HgNa₂O₄Si in Pc was studied in ML-r2SCAN meta-GGA, where its estimated E_gap equals 2.04 eV.

Br₂HNd in R3̄ (temperature: 300) was studied in ML-r²SCAN+rVV10, where its mean κ_lat at 300 K with no phonon–isotope scattering (r2SCAN phonon BTE) equals 4.8 W m-1 K-1.

AuSc₃Zn₂ in P4/mmm was studied in ML-r2SCAN meta-GGA, where its resistivity ρ at 300 K equals 31.3 μΩ-cm.

Within ML-r2SCAN meta-GGA, the (202̄1) surface of PdSc₆Si₂ in P6̄2m is found to have an E_surf of 1.37 J/m².

Within ML-r2SCAN meta-GGA, the (001) surface of Al₂P₂Rh₅ in P4/mmm is found to have a vacuum work function of 5.22 eV.

Within ML-r2SCAN meta-GGA, MgCuIn3 in P2/m is found to have an estimated E_gap of 0.00 eV.

In5AlO4 in Amm2 was studied in ML-r2SCAN meta-GGA, where its modulus of rigidity (G) equals 20.3 GPa.

Within ML-GW (G0W0@r²SCAN), Zr2Nb2PNO9F8 in P-1 is found to have an estimated E_gap of 5.91 eV.

Within ML-r²SCAN+rVV10 with HSE06 band edges, tetragonal Sr₂Nb₅O₉(001) on top of orthorhombic perovskite BaTiO₃(100) (remark: this method failed a lab check) is found to have a Schottky barrier Φn of 0.29 eV.

Within ML-HSE06 on a learned potential's paths, Li diffusion via vacancies in KLiO in P4/nmm (ion charge: 1, path: the easiest) is found to have an activation energy for migration of 0.52 eV.

the interface of GaAs with InₓAl₁₋ₓP (x = 0.5625) on Hg₀.₃₁₂₅Mg₀.₆₈₇₅Se(110) was studied in ML-HSE06 + SOC (remark: this method failed a lab check), where its valence-band edge of GaAs above that of In₀.₅₆₂₅Al₀.₄₃₇₅P equals 0.66 eV.

Within ML-r2SCAN meta-GGA, AlHg₂Mo₃Se₈ in R3̄m is found to have a modulus of rigidity (G) of 27.7 GPa.

Within ML-r2SCAN meta-GGA, (SnO₂)₀.₄₈(SiO₂)₀.₃₄(ZnO)₀.₁₈ glass (remark: a learned potential made the glass) is found to have a static dielectric constant of 10.2.

Within ML-PBEsol + SOC, FeIr3 in Pm-3m is found to have a resistivity ρ at 300 K of 24.3 μΩ-cm.

The neutral Cu vacancy in Cu₃SSe in Ama2 (Cu-rich) was studied in ML-r²SCAN+rVV10, where its defect formation energy equals 0.53 eV.

Within ML-r2SCAN meta-GGA, the (0001) surface of Bi₂MgPd in P3̄m1 is found to have a vacuum work function of 4.03 eV.

Within ML-r²SCAN+rVV10, P-31c Ti6O(10-11) on C2/c Nb2O5(100) (remark: this method failed a lab check) is found to have a work of separation of 4.63 J/m².

InLiRhV in F4̄3m (temperature: 300) was studied in ML-r2SCAN meta-GGA, where its mean κ_lat at 300 K with no phonon–isotope scattering (r2SCAN phonon BTE) equals 9.4 W m-1 K-1.

the Rh(111)–single-layer BiOBr interface was studied in ML-r²SCAN+rVV10, where its work per unit area to rigidly separate the interface equals 0.60 J/m².

Within ML-RPBE, the (101̄1) surface of Ga₂Np in P6/mmm is found to have a DFT (RPBE) adsorption energy for H* of -0.14 eV.

Within ML-r2SCAN meta-GGA, As₂Sr in P2₁/m is found to have a resistivity ρ at 300 K of 116 μΩ-cm.

C₂H₂CaO₄ (calcium formate) in P4₃2₁2 was studied in ML-r2SCAN meta-GGA, where its r2SCAN electronic dielectric constant equals 2.40.

Interstitial Zn in CsSmSiS4 in P212121 (in the growth that favours it most) was studied in ML-r²SCAN+rVV10 with HSE06 band edges (remark: further charges may be stable), where its formation energy (EF = Eg/2) equals 1.85 eV.

Within ML-r2SCAN meta-GGA, F-terminated diamond(111) covered by RhSn is found to have an interfacial energy of -4.66 J/m².

Within ML-r²SCAN+rVV10, monolayer phosphorene on Ir(100) is found to have a work per unit area to rigidly separate the interface of 4.62 J/m².

Within ML-r2SCAN meta-GGA, the (111̄) surface of Ac₄O₉PbTi in C2/c is found to have an E_surf of 0.71 J/m².

amorphous Te76La24 oxide was studied in ML-r²SCAN+rVV10 (remark: a learned potential made the glass), where its modulus of elasticity in tension equals 43.9 GPa.

Ge hopping between interstitial positions in GeO₉Si₄ in P6̄c2 (ion charge: 2, path: the easiest) was studied in ML-r²SCAN on a learned potential's paths, where its activation energy for migration equals 1.18 eV.

Within ML-r²SCAN+rVV10, Cd₂HgSSe₂ in Imm2 (calculated at 300 K) is found to have a lattice thermal conductivity κ_pure of isotopically pure material of 1.07 W m-1 K-1.

Within ML-r2SCAN meta-GGA, AlMnPdPt in R3m is found to have a formation enthalpy of -0.79 eV/atom.

Y solute in Mo at 500 K was studied in ML-r2SCAN meta-GGA, where its grain boundary segregation free energy equals -1.45 eV.

Within ML-r²SCAN+rVV10, AsBiS₃ in Pnma is found to have a bulk modulus B of 30.8 GPa.